formula; functional; remark; result
amorphous P2O5 on GaSb; ML-r²SCAN with hybrid band edges; "a learned potential made the glass; this method failed a lab check"; conduction band discontinuity ΔEc (positive if higher in P2O5) 3.88 eV
amorphous B0.6Sc0.4O1.5/In2AsP; ML-r²SCAN with hybrid band edges; "a learned potential made the glass; this method failed a lab check"; conduction band discontinuity ΔEc (positive if higher in B0.6Sc0.4O1.5) 3.98 eV
amorphous TiO2/4H-SiC; ML-r²SCAN with hybrid band edges; "a learned potential made the glass; this method failed a lab check"; conduction band discontinuity ΔEc (positive if higher in TiO2) -0.44 eV
amorphous B0.6Al0.4O1.5/InGaP2; ML-r²SCAN with hybrid band edges; "a learned potential made the glass; this method failed a lab check"; conduction band discontinuity ΔEc (positive if higher in B0.6Al0.4O1.5) 3.68 eV